Learned estimates of DFT results for known or invented materials (not first-principles results).

| Compound | Space group | Method | Shear elastic modulus [GPa] |
|---|---|---|---|
| O<sub>4</sub>TiW | Cmmm, orthorhombic | ML-DFT (r2SCAN) | 107 |
| Ga<sub>4</sub>MgPt<sub>5</sub> | P4/mmm, tetragonal | ML-DFT (r2SCAN) | 49 |
| Nb<sub>7</sub>Sc<sub>14</sub>Si<sub>43</sub>Ti<sub>5</sub> | P4mm, tetragonal | ML-DFT (r2SCAN) | 102 |
| NaSb(PO4)2 | C2/m | ML-DFT (r2SCAN) | 37.0 |
| Mg<sub>2</sub>Pd<sub>5</sub>Rh | I4/mmm, tetragonal | ML-DFT (r2SCAN) | 56 |
| Cu<sub>3</sub>Eu<sub>8</sub>Si<sub>8</sub>Sr<sub>2</sub>Zn<sub>9</sub> | P4mm, tetragonal | ML-DFT (r2SCAN) | 37.4 |
| Co<sub>9</sub>GaGeSi<sub>3</sub> | P31m, trigonal | ML-DFT (r2SCAN) | 90 |
| CsGe<sub>2</sub>N<sub>3</sub> | Cmc2<sub>1</sub>, orthorhombic | ML-r2SCAN+rVV10 | 82 |